Approximate values: calculated results with some random noise added.

For nitrogen incorporated on the oxygen sublattice next to a missing oxygen atom (N(O)–v(O)) in cubic O₃Sc₂ (Ia-3, #206), approximate HSE06 gives the complex binding energy for N(O) (q = -1) + v(O) (q = +1) → (N(O)–v(O)) (q = 0) (isolated defects minus complex) as about 0.63 eV.
We consider tin incorporated on the indium sublattice next to tellurium incorporated on the arsenic sublattice (Sn(In)–Te(As)) in CuAu-I ordered In₀.₅Ga₀.₅As (an ordered alloy), for which the approximate r2SCAN complex binding energy for Sn(In) (q = +1) + Te(As) (q = +1) → (Sn(In)–Te(As)) (q = +2) (isolated defects minus complex) is -0.8 eV.
What does approximate r2SCAN give for the complex binding energy for C(Si) (q = 0) + v(Si) (q = -2) → (C(Si)–v(Si)) (q = -2) (isolated defects minus complex) of carbon incorporated on the silicon sublattice next to a missing silicon atom (C(Si)–v(Si)) in zinc-blende Si₀.₅Ge₀.₅ (an ordered alloy) (remark: C_Si–v_Si(-2) can rearrange into a lower defect; C_Si–v_Si can rearrange into a lower defect; C_Si(0) can rearrange into a lower defect)? about -0.03 eV.
Note that the approximate r2SCAN complex binding energy for In(Ga) (q = 0) + Oᵢ (q = -2) → (In(Ga)–Oᵢ) (q = -2) (isolated defects minus complex) for indium incorporated on the gallium sublattice next to a native oxygen interstitial (In(Ga)–Oᵢ) in monoclinic Ga₂O₃ is 0.4 eV.
With the approximate r2SCAN functional, the complex binding energy for F(O) (q = +1) + v(Mg) (q = 0) → (F(O)–v(Mg)) (q = +1) (isolated defects minus complex) for fluorine incorporated on the oxygen sublattice next to a missing magnesium atom (F(O)–v(Mg)) in MgO works out to about 0.74 eV.
We report the approximate PBE0 complex binding energy for Cl(O) (q = +1) + F(O) (q = +1) → (Cl(O)–F(O)) (q = +2) (isolated defects minus complex) for Cl on O's site next to F on O's site in α-Al2O3 (R-3c) as about -0.18 eV.
The predicted complex binding energy for B(Si) (q = -1) + P(Ge) (q = +1) → (B(Si)–P(Ge)) (q = 0) (isolated defects minus complex) for B on Si's site next to P on Ge's site in zinc-blende SiGe (F-43m, an ordered alloy) (remark: B_Si–P_Ge(0) can rearrange into a lower defect; B_Si(-1) can rearrange into a lower defect), using approximate r2SCAN, is 0.82 eV.
For reference, the approximate r2SCAN complex binding energy for S(O) (q = 0) + Zn(Ga) (q = -1) → (S(O)–Zn(Ga)) (q = -1) (isolated defects minus complex) for sulfur incorporated on the oxygen sublattice next to zinc incorporated on the gallium sublattice (S(O)–Zn(Ga)) in beta-Ga₂O₃ (C2/m, #12) is 0.3 eV.
The table lists the approximate HSE06 complex binding energy for Al(Zr) (q = -1) + Hᵢ (q = +1) → (Al(Zr)–Hᵢ) (q = 0) (isolated defects minus complex) for aluminum incorporated on the zirconium sublattice next to a hydrogen interstitial defect (Al(Zr)–Hᵢ) in monoclinic O₂Zr (P2₁/c, #14) as 0.81 eV.
